amorphous SiO2/HfO2 with a mixed-oxide dipole layer (75% Mg, 25% C) / ML-r2SCAN meta-GGA (remark: a learned potential made the glass; this method failed a lab check; the HfO2 is largely crystalline) / threshold shift -0.35 V
Zn3Te2O (space group No. 9), (100) facet, from the bulk band edges / ML-HSE06 hybrid DFT / ionization potential 5.5 eV
2L-GeTe / ML-r²SCAN+rVV10 (remark: this method failed a lab check) / work of separation 0.34 J/m²
Ca2SiSbO6 (space group No. 11), Ca vacancy hopping, ion charge: 2, path: the easiest / ML-HSE06 on a learned potential's paths / migration barrier 2.0 eV